Estimates for ideal, clean interfaces

1. Fm-3m Ir2P(100) on Fm-3m K2Pt(110): surrogate r²SCAN+rVV10 (remark: this method failed a lab check: work of separation) work of interfacial separation 1.67 J m⁻²
2. MgCu2(100) on a LiBr(100) substrate: surrogate r²SCAN+rVV10 (remark: this method failed a lab check: work of separation) work of interfacial separation 0.4 J m⁻²
3. TiO(001) on an Al(100) substrate: surrogate r²SCAN+rVV10 work of interfacial separation 1.81 J m⁻²
4. HfC(100) on a BaCu2O2(112) substrate: surrogate r²SCAN+rVV10 (remark: this method failed a lab check: work of separation) work of interfacial separation 1.45 J m⁻²
5. HfSi(001) on a cubic ZnS(111)A substrate: surrogate r²SCAN+rVV10 (remark: this method failed a lab check: work of separation) work of interfacial separation 1.3 J m⁻²
6. Pm-3n Mo3Ga(110) on P63/mcm Hf5Al3N(10-10): surrogate r²SCAN+rVV10 work of interfacial separation 4.27 J m⁻²
7. Pd(001) coating on TiSi2(001) (C54 structure): surrogate r²SCAN+rVV10 (remark: this method has passed no lab check, and failed one on pairs that react) work of separation (WoS) 4.47 J m⁻²
8. AuZn(110) on a ScN(100) substrate: surrogate r²SCAN+rVV10 (remark: this method failed a lab check: work of separation) work of interfacial separation 1.25 J m⁻²
9. Pt2Ge(10-10) on a W5Si3(110) substrate: surrogate r²SCAN+rVV10 work of interfacial separation 3.83 J m⁻²
10. Mo(110) coating on LiCl(110) (rock salt structure): surrogate r²SCAN+rVV10 (remark: this method failed a lab check: a work of adhesion's change between two substrates) work of separation (WoS) 0.78 J m⁻²
11. R32 Ni3S2(10-11) on I4/mcm Cr5B3(101): surrogate r²SCAN+rVV10 work of interfacial separation 3.35 J m⁻²
12. MgCu2(111) on a MgBe2N2(0001) substrate: surrogate r²SCAN+rVV10 (remark: this method failed a lab check: work of separation) work of interfacial separation 1.44 J m⁻²